Learned estimates of DFT results for known or invented materials (not first-principles results):

We ran ML-r2SCAN+rVV10 with HSE06 band edges on monolayer GaSe on Ti2CCl2 (remark: this method failed a lab check) and found that its Schottky barrier to the conduction band is 1.4 eV.
We ran ML-HSE06 + SOC on the interface of In₀.₆₂₅Al₀.₃₇₅As with AlAs₀.₃₁₂₅P₀.₆₈₇₅, pseudomorphic on InP(110) (remark: this method failed a lab check) and found that its CBM of the second layer relative to the first layer is 0.0 eV.
When the ZrSi₂(001)/AlSb(110) interface is calculated with ML-r2SCAN+rVV10 (remark: this method failed a lab check), the W_sep is 1.1 J/m2.
When a Ti(0001) contact to monolayer arsenene is calculated with ML-r2SCAN+rVV10, the work per unit area to rigidly separate the interface is 4.2 J/m2.
We ran ML-r2SCAN meta-GGA on amorphous Al73Mg20B7 oxide (remark: a learned potential made the glass) and found that its DC dielectric constant is 8.
When two-layer Li₂Pt(OH)₆ is calculated with ML-r2SCAN+rVV10 (remark: this method failed a lab check), the work of separation W_sep is 0.72 J/m2.
When Ca₂CsCl₅ in Cmcm is calculated with ML-GW (G0W0 from r2SCAN), the estimated Eg is 8.4 eV.
We ran ML-r2SCAN+rVV10 on S₆H₁₄F₄N₂O₂Zr in P-1 and found that its mh is 9 m0.
We ran ML-r2SCAN meta-GGA on Y₂Sr₂O₅ in Pnma and found that its me* is 0.6 m0.
We ran ML-r2SCAN+D4 on C₁₂N₂Br₂Cl₈ in P-1 and found that its estimated Eg is 2.4 eV.
When Dy5Ge2BO13 in P21/m is calculated with ML-r2SCAN meta-GGA, the formation energy per atom is -3.2 eV/atom.
When the (103) BiCd₈Be₇Ge₁₆P₃₂ surface in I-4 is calculated with ML-r2SCAN meta-GGA, the surface energy per unit area is 0.8 J/m2.
When the Re(0001)/LiAlO₂(100) interface is calculated with ML-r2SCAN+rVV10 (remark: this method failed a lab check), the W_sep is 0.7 J/m2.
We ran ML-r2SCAN+rVV10 on BaRaOS in Cmcm and found that its mh is 1.1 m0.
When Cu₄MgLi₇Ge₄ in P-43m is calculated with ML-r2SCAN+rVV10, the B0 is 73 GPa.
When the (001) cesium europium chloride surface in Pnma is calculated with ML-r2SCAN+rVV10, the surface energy per unit area is 0.3 J/m2.
We ran ML-r2SCAN+rVV10 on two-layer NiS₂ (remark: this method failed a lab check) and found that its work of separation W_sep is 0.45 J/m2.
We ran ML-r2SCAN with HSE06 band edges on interstitial S in Tl2ZnSiS4 in I-4 (remark: further charges may be stable) and found that its (0/+) charge transition level above the VBM is 0.4 eV.
We ran ML-r2SCAN meta-GGA on a single tungsten impurity atom in α-tantalum and found that its solution energy referenced to the solute's elemental chemical potential is -0.2 eV.
We ran ML-r2SCAN meta-GGA on ZnAu₄Mg₂Ba in R-3m and found that its Drude plasma frequency is 4.8 eV.
When the (001) SnPt₂Ni₂Si surface in P4mm is calculated with ML-r2SCAN meta-GGA, the sulfur adsorption energy calculated with the r²SCAN functional is -0.9 eV.
We ran ML-r2SCAN with HSE06 band edges on H in an interstitial position in Ag₃Mn₆As₄S₁₂ in R3 (in the growth that favours it most) (remark: further charges may be stable) and found that its defect formation enthalpy with the Fermi energy at midgap is 1.4 eV.
We ran an ML model of the study of adsorption in HSE06+D4 (starting from r2SCAN+rVV10's structures) on the (11-2) GaIn₁₉Se₉S₉ surface in P1 and found that its adsorption energy of sulfur from HSE06 with the D4 dispersion correction is -0.2 eV.
When amorphous Ge53Sb12Te35 is calculated with ML-r2SCAN+rVV10 (remark: a learned potential made the glass), the elastic modulus (E) is 38 GPa.
When non-crystalline Hf₀.₈₄Y₀.₀₉Al₀.₀₇O₁.₉₂ is calculated with ML-r2SCAN+rVV10 (remark: a learned potential made the glass), the mass density is 8.8 g/cm^3.
We ran ML-r2SCAN with HSE06's shift on amorphous Al73Ta27 oxide (remark: a learned potential made the glass; this method failed a lab check) and found that its estimated Tauc gap is 5.0 eV.
When a-ZrO₂ covered by Ni₃Hf is calculated with ML-r2SCAN meta-GGA (remark: a learned potential made the glass; this method failed a lab check), the effective work function (EWF) is 4.1 eV.
We ran ML-r2SCAN meta-GGA on a neutral N vacancy in CrCs₃N₃ in P6₃/m (N-rich) and found that its E_form is 2.0 eV.
When hydrazinium pentazolate in P2₁/c is calculated with ML-r2SCAN+rVV10, the estimated Eg is 5.0 eV.
When non-crystalline Zr₀.₆₄H₀.₃₆ (1.807 g/cc) is calculated with ML-r2SCAN+rVV10 (remark: a learned potential made the glass), the elastic modulus (E) is 79 GPa.
We ran ML-r2SCAN with HSE06 band edges on the ZrCr₂/F-terminated diamond(001) interface (remark: this method failed a lab check) and found that its Schottky barrier to the conduction band is 0.4 eV.
When non-crystalline S₀.₇₆La₀.₂₄ is calculated with ML-r2SCAN meta-GGA (remark: a learned potential made the glass), the DC dielectric constant is 17.